Predictions of a model fitted to DFT for possibly hypothetical materials (not simulated directly).

According to ML-DFT (r2SCAN), a (001) slab of orthorhombic KLi7Cr8Hf8S32 (Fmm2) has an E_surf of 0.2 J/m². According to ML-r2SCAN+U, with HSE06's ε∞, VP4O12 (Pbcn) has a total (electronic + ionic) dielectric constant of 5.9. At the ML-DFT (r2SCAN) level, tetragonal Ta4WRh (P4/mmm) shows an elastic shear modulus of 78 GPa. According to ML-DFT (r2SCAN), GaSiPtO3 (Cmcm) has a formation energy from the elements of -2.0 eV atom⁻¹. At the ML-r2SCAN+rVV10 with HSE06 band edges level, a Ta2C(01-11) contact on rhombohedral GeTe(11-20) (remark: this method failed a lab check) shows an electron barrier height of 0.5 eV. According to ML-DFT (r2SCAN), trigonal Ba3Mg2Au4Zn2 (P-3m1) has an incompressibility of 43 GPa. According to ML-r2SCAN+rVV10, Na2HfF6 (P-3m1) (remark: without LO-TO splitting) has an ω_max(Γ) of 590 cm^-1. At the ML-DFT (r2SCAN) level, rhombohedral AlGe3O (R3m) shows an elastic shear modulus of 49 GPa. At the ML-r2SCAN+rVV10 level, P42/mnm RuO2(110) on Fm-3m TbAs(100) (remark: this method failed a lab check) shows a work of interfacial separation of 1.8 J/m². At the ML-DFT (PBEsol) level, hexagonal Lu2CTe (P63/mmc) shows an incompressibility of 102 GPa. At the ML-r2SCAN+rVV10 level, Ga and Zn on each other's sites in ZnGa2As2 (Pmm2) (charge: 0) shows a formation energy of a close antisite pair of 0.2 eV. According to ML-r2SCAN+rVV10, Ta–Hf–As metallic glass (86 at.% Ta, 9 at.% Hf and 5 at.% As) (remark: a learned potential made the glass) has a density (d) of 15.3 g/cm^3. At the ML-r2SCAN+rVV10 level, a-Si-La-O-N (cation ratio Si:La = 73:27, N/(N+O) = 0.5) (remark: a learned potential made the glass) shows a Young modulus of 119 GPa. At the ML-r2SCAN+rVV10 level, amorphous Al68Zr23La9 oxide (remark: a learned potential made the glass) shows a density (d) of 4.2 g/cm^3. According to ML-r2SCAN+rVV10 with HSE06 band edges, a Cu(100) contact on cubic GeTe(100) (remark: this method failed a lab check) has an electron barrier height of 0.3 eV. At the ML-hybrid DFT (HSE06) level, monoclinic Sr2Fe2O2Te3 (C2/m) shows an ε_inf of 7.7. At the ML-r2SCAN+rVV10 level, Y4SbAsSe2 (P2/m) shows a formation energy from the elements of -1.9 eV atom⁻¹. According to ML-RPBE, a (10-11) slab of trigonal Ag2P (P-3m1) has an E_ads(O) from RPBE of 0.9 eV. At the ML-r2SCAN+rVV10 level, orthorhombic In2As2Se5 (Amm2) shows a formation energy from the elements of -0.3 eV atom⁻¹. At the ML-r2SCAN+rVV10 level, tetragonal CaHfGa2As2F18 (P-4m2) shows an electron effective mass m* of 2.0 m₀. At the ML-DFT (r2SCAN) level, triclinic Na2TcO3N (P-1) shows an effective hole mass of 15 m₀. According to ML-DFT (r2SCAN), Ba2Zr6Co2Ni4Pb (Pmm2) has an incompressibility of 64 GPa. According to ML-r2SCAN+rVV10, amorphous Si62H38 at 2.319 g/cm³ (remark: a learned potential made the glass) has a Young modulus of 100 GPa. According to ML-r2SCAN+rVV10, monoclinic V7Te12 (C2/m) has an incompressibility of 44 GPa.